Neural-network predictions (not simulated directly)

Cs2NbF4 in I4/mmm; ML-r²SCAN+U shifted to the HSE06 gap; estimated E_onset − E_g: 1.28 eV
Ga4GeIr2LaPY2 in P4/nmm; ML-r²SCAN; average acoustic velocity: 2.7 km s⁻¹
GaGe2Y2 in P4/mbm; ML-r²SCAN; imaginary part of the interband dielectric function at 0.5 eV: 37
F8Mg2Mn in Pnma; ML-r²SCAN+rVV10; largest atomic magnetic moment: 2.4 μ_B
Hf2Mn3Si in P63/mmc; ML-r²SCAN+rVV10; largest atomic magnetic moment: 2.8 μ_B
Cs6KTaV2O13 in Cm, at 300 K; ML-r²SCAN; median group speed of heat-conducting phonon modes: 1.5 km s⁻¹
Ir2Mg3ScY3 in P-62m; ML-r²SCAN; minimum plasma frequency: 2.6 eV
MgNaO2 in C2/m; ML-r²SCAN+U and HSE06; intensity of the strongest IR band: 499 km/mol
Na4Ag2O in I4/mmm; ML-r²SCAN; imaginary part of the interband dielectric function at 1.5 eV: 11
Ag15Al2Ge14La6Sr7 in I4/mmm; ML-r²SCAN; average interband ε₂ between 800 and 2500 nm: 22
Al3GaIn3N7 in Cc; ML-r²SCAN + SOC; conduction-band spin splitting: 0 meV
Ca3Rh4Mg4 in I-43m; ML-r²SCAN; incompressibility K: 69 GPa
B2BeCr2Si in Amm2; ML-r²SCAN; Fermi velocity v_F (rms): 2.5 ×10⁵ m/s
Cs2ScSe6Tl2 in C2/m; ML-r²SCAN+rVV10; Fermi velocity v_F (rms): 2.5 ×10⁵ m/s
Ag15In2Sr2 in R-3m; ML-r²SCAN; imaginary part of the interband dielectric function at 2 eV: 6.2
CaO7PbV2 in Pc; ML-r²SCAN+rVV10; atomisation energy per atom: 5.8 eV per atom